CsSc6Si6OsO25 (I4_1/a) / ML-DFT (r2SCAN) / conduction-band effective mass: 14 mₑ